{"formula": "amorphous Ir0.5Ti0.5O1.45N0.36 on GaN", "xc": "ML-r2SCAN with hybrid band edges", "remark": "a learned potential made the glass; this method failed a lab check", "barrier height for electrons going from the semiconductor to the insulator [eV]": 0.45}
{"formula": "monolayer SnSe on Al(110)", "xc": "ML-r2SCAN+rVV10 with HSE06 band edges", "remark": "this method failed a lab check", "φBn [eV]": 0.58}
{"formula": "rhombohedral Ba5Sr10Sb9(0001) slab", "sg": "R-3m, #166", "xc": "ML-r2SCAN", "E_vac − EF [eV]": 2.13}
{"formula": "Zr2AlSi2", "sg": "P4/mbm", "case": "(101) surface", "xc": "ML-r2SCAN", "E_surf [J/m2]": 1.47}